Surrogate-model predictions for real and hypothetical materials.

ML-r²SCAN predicts that amorphous SiO2/HfO2 with a mixed-oxide dipole layer (50% Sm, 50% Ta) (remark: a learned potential made the glass; this method failed a lab check; the HfO2 is largely crystalline) has a V_th shift of -0.25 V.